Estimates for ideal, clean interfaces

Compound, Method, Remark, Interfacial work of separation [J m⁻²]
ruthenium(101̄0)/NbRu(101) stack, ML-r²SCAN+rVV10, -, 5.57
Co₂MnGe(110)/BaNbO₃(100) stack, ML-r²SCAN+rVV10, -, 2.27
Pm-3m ZrIr3(111) on I4/mcm TiSb2(110), ML-r²SCAN+rVV10, -, 3.57
YAg(100)/cobalt(II) fluoride (100) stack, ML-r²SCAN+rVV10, this method failed a lab check: work of separation, 3.18
LuIr₂(111)/zirconium monosilicide (010) stack, ML-r²SCAN+rVV10, -, 4.18
Ti₃AlN(100)/bismuth oxyfluoride (001) stack, ML-r²SCAN+rVV10, this method failed a lab check: work of separation, 1.15
Cr₃C(001)/indium(110) stack, ML-r²SCAN+rVV10, -, 3.1
nickel(110)/terbium arsenate (100) stack, ML-r²SCAN+rVV10, this method failed a lab check: work of separation, 1.28
Fm-3m Pd(110) on P63/m Nb3S4(10-10), ML-r²SCAN+rVV10, -, 2.34
Hf₂Ge(211)/V₃Ge(100) stack, ML-r²SCAN+rVV10, -, 3.73
Cu₃Au(100)/InGaAs₂(001) [zincblende (100)] stack, ML-r²SCAN+rVV10, this method failed a lab check: work of separation, 1.88
Pnma BaCu2S2(100) on P4/nmm LaOF(101), ML-r²SCAN+rVV10, -, 0.93
thorium monotelluride (111)/titanium diantimonide (112) stack, ML-r²SCAN+rVV10, -, 2.7
Pt₃Sn(111) bonded to B-terminated zirconium diboride (0001) (aluminium diboride type), ML-r²SCAN+rVV10, "this method has passed no lab check, and failed one on pairs that react", 3.66
palladium(110)/sodium(110) stack, ML-r²SCAN+rVV10, -, 1.91
Fd-3m ZrW2(100) on P-4m2 Ga2AsP(112) [zincblende (110)], ML-r²SCAN+rVV10, this method failed a lab check: work of separation, 3.44
LiGa(111)/tetragonal lead titanate (100) stack, ML-r²SCAN+rVV10, this method failed a lab check: work of separation, 1.64
ceria(111)/CuScS₂(112̄0) stack, ML-r²SCAN+rVV10, -, 1.07
Pnma Ni2Ge(100) on Pnma Pt3Ge2(101), ML-r²SCAN+rVV10, -, 2.36
Y₃Ge₅(010)/aluminum nitride (112̄0) stack, ML-r²SCAN+rVV10, this method failed a lab check: work of separation, 1.44
Y₄C₅(100)/rhenium(0001) stack, ML-r²SCAN+rVV10, -, 2.28
CuMnAs(001)/copper disulfide (100) stack, ML-r²SCAN+rVV10, -, 2.02
Gd₂BiO₂(103)/MgAu(100) stack, ML-r²SCAN+rVV10, -, 1.36
NdHg(100)/tantalum disulfide (0001) stack, ML-r²SCAN+rVV10, -, 2.51
nickel monoboride (010)/YAg(111) stack, ML-r²SCAN+rVV10, -, 2.71
ZrRu(100)/triiron silicide (110) stack, ML-r²SCAN+rVV10, -, 4.42
platinum diselenide (0001)/YPt₂(111) stack, ML-r²SCAN+rVV10, -, 1.96
Fd-3m MgCu2(110) on Pm-3m NiAl(110), ML-r²SCAN+rVV10, -, 3.05
praseodymium dihydride (111)/Pt₂B(101̄0) stack, ML-r²SCAN+rVV10, -, 2.74
vanadium(110)/manganese(II) oxide (100) stack, ML-r²SCAN+rVV10, this method failed a lab check: work of separation, 2.47
"iron(II,III) oxide (111)/HoHg(110) stack", ML-r²SCAN+rVV10, -, 2.95
P4/mmm FePt(001) on I41/amd Sn(110), ML-r²SCAN+rVV10, -, 2.96